Properties predicted by machine learning (not simulated directly)

When Pnma LaRhO3(001) on P-4m2 Si3Ge(110) [diamond structure (100)], fit 2 is calculated with ML-r²SCAN+rVV10 with HSE06 band edges, the valence offset (film less substrate) is -1.10 eV. When a film of α-Cr2O3(0001) on orthorhombic Al4CO4(110) is calculated with ML-r²SCAN+rVV10 with HSE06 band edges, the valence offset (film less substrate) is -0.06 eV. When Amm2 BaTiO3(100) on P-3m1 CaHg2Sb2(0001) is calculated with ML-r²SCAN+rVV10 with HSE06 band edges, the valence offset (film less substrate) is -3.37 eV. When Pnma SrIn2O4(001) on Pna21 ZnGeN2(010) is calculated with ML-r²SCAN+rVV10 with HSE06 band edges, the valence offset (film less substrate) is -1.12 eV. When a film of trigonal Er2O2Se(0001) on rhombohedral CdCl2(0001), fit 2 is calculated with ML-r²SCAN+rVV10 with HSE06 band edges (remark: 4f levels left out), the valence offset (film less substrate) is 4.27 eV. We ran ML-r²SCAN+rVV10 with HSE06 band edges on P-3m1 Nd2O2S(01-11) on P-3m1 HfS2(0001) (remark: 4f levels left out) and found that its valence offset (film less substrate) is 0.91 eV. We ran ML-r²SCAN+rVV10 with HSE06 band edges on I4/mmm La2O2Te(101) on Pnma YF3(010) and found that its valence offset (film less substrate) is 6.78 eV. We ran ML-r²SCAN+rVV10 with HSE06 band edges on a film of tetragonal Ca2ZnN2(001) on cubic HfO2(110) and found that its valence offset (film less substrate) is 2.28 eV.